Machine-learning estimates for real and hypothetical materials (not first-principles results).

TiNiSi-type MnCoGe, Co_Mn–Mn_Co double antisite, charge: 0
functional: ML-r²SCAN
defect formation energy E_form of a closely spaced antisite pair: 1.4 eV

Zn2TaN3 (P-1), N and Ta on each other's sites, charge: 0
functional: ML-r²SCAN
defect formation energy E_form of a closely spaced antisite pair: 8.2 eV

Ta7Zn4C4 (Immm), Zn and Ta on each other's sites, charge: 0
functional: ML-r²SCAN
defect formation energy E_form of a closely spaced antisite pair: 3.4 eV

TiAl (Cmcm), Al and Ti on each other's sites, charge: 0
functional: ML-r²SCAN
defect formation energy E_form of a closely spaced antisite pair: 1.5 eV

orthorhombic La3Hf2O4N3 (Imm2, No. 44), Hf_La–La_Hf double antisite, charge: 0
functional: ML-r²SCAN
defect formation energy E_form of a closely spaced antisite pair: 1.5 eV

tetragonal Mn3W5 (I4/mmm, No. 139), W_Mn–Mn_W double antisite, charge: 0
functional: ML-r²SCAN
defect formation energy E_form of a closely spaced antisite pair: 0.1 eV

rhombohedral Ca3Ni7In2 (R-3m, No. 166), Ni_In–In_Ni double antisite, charge: 0
functional: ML-r²SCAN
defect formation energy E_form of a closely spaced antisite pair: 0.7 eV

cubic BaTcAs (P2_13, No. 198), As_Tc–Tc_As double antisite, charge: 0
functional: ML-r2SCAN+rVV10
defect formation energy E_form of a closely spaced antisite pair: 2.7 eV